These calculated values have been blurred a little, so none is exact.

Entry for Ge on (001)-oriented Si$_{0.25}$Ge$_{0.75}$ with Pb occupying Ge or Si lattice sites at the interface (areal density 0.79 × 10¹⁴ cm⁻²) (remark: the alloy is an ordered stand-in): approximate DFT-r2SCAN shift in band alignment of germanium with respect to Si$_{0.25}$Ge$_{0.75}$ = -0.01 eV.
If you need the change in the band discontinuities ΔE$_{v}$ and ΔE$_{c}$ (In$_{0.5}$Ga$_{0.5}$As minus InP) for As- or P-site Sb at the In$_{0.5}$Ga$_{0.5}$As-on-InP(001) interface (areal density 1.43 × 10¹⁴ cm⁻²), approximate DFT-r2SCAN gives 0.03 eV.
Property: change in the band discontinuities ΔE$_{v}$ and ΔE$_{c}$ (Al$_{0.5}$Ga$_{0.5}$As minus GaAs); system: P substituting for As at the Al$_{0.5}$Ga$_{0.5}$As/GaAs(001) heterointerface (areal density 0.78 × 10¹⁴ cm⁻²); approximate DFT-r2SCAN value: 0.01 eV.
Q: What is the approximate DFT-r2SCAN shift in band alignment of silicon with respect to Si$_{0.75}$Ge$_{0.25}$ for carbon occupying germanium or silicon sites at the interface of silicon grown on (001)-oriented Si$_{0.75}$Ge$_{0.25}$ (areal density 1.66 × 10¹⁴ cm⁻²) (remark: the alloy is an ordered stand-in)? A: 0.02 eV.
Question: For B in place of Al or Ga at the interface of Al0.25Ga0.75N on GaN(0001) (2.85×10¹⁴ per cm²), what is the change in the band discontinuities ΔE$_{v}$ and ΔE$_{c}$ (Al$_{0.25}$Ga$_{0.75}$N minus GaN) in approximate DFT-r2SCAN? Answer: about -0.04 eV.
Checked the approximate DFT-r2SCAN shift in band alignment of germanium with respect to Si$_{0.25}$Ge$_{0.75}$ for Sn in place of Ge or Si at the interface of Ge on Si0.25Ge0.75(001) (0.79×10¹⁴ per cm²) (remark: the alloy is an ordered stand-in) and got 0.0 eV.
Approximate DFT-r2SCAN predicts the shift in band alignment of silicon with respect to Si$_{0.75}$Ge$_{0.25}$ for tin occupying germanium or silicon sites at the interface of silicon grown on (001)-oriented Si$_{0.75}$Ge$_{0.25}$ (areal density 0.41 × 10¹⁴ cm⁻²) (remark: the alloy is an ordered stand-in) to be about 0.0 eV.
Checked the approximate DFT-r2SCAN band line-up shift (GaAs minus Ge) for the GaAs/Ge(001) heterojunction with Pb replacing an interfacial Ge atom (areal density 1.55 × 10¹⁴ cm⁻²) and got 0.1 eV.
For interstitial oxygen at the interface of Si$_{0.5}$Ge$_{0.5}$ grown on (001)-oriented silicon (areal density 1.69 × 10¹⁴ cm⁻²) (remark: the alloy is an ordered stand-in), the approximate DFT-r2SCAN band line-up shift (Si$_{0.5}$Ge$_{0.5}$ minus Si) is about 0.1 eV.
Modelling the GaAs/Ge(001) heterojunction with S replacing an interfacial Ge atom (areal density 1.55 × 10¹⁴ cm⁻²) with approximate DFT-HSE06, one finds that the band line-up shift (GaAs minus Ge) is 0.46 eV.
The short answer is that the approximate DFT-r2SCAN change in the band discontinuities ΔE$_{v}$ and ΔE$_{c}$ (Al$_{0.25}$Ga$_{0.75}$As minus GaAs) for Sb substituting for As at the Al$_{0.25}$Ga$_{0.75}$As/GaAs(001) heterointerface (areal density 0.78 × 10¹⁴ cm⁻²) is 0.0 eV.
Within the approximate DFT-r2SCAN approximation, the change in the band discontinuities ΔE$_{v}$ and ΔE$_{c}$ (In$_{0.25}$Ga$_{0.75}$N minus GaN) for Zn in place of Ga or In at the interface of In0.25Ga0.75N on GaN(0001) (2.85×10¹⁴ per cm²) takes the value about 0.03 eV.
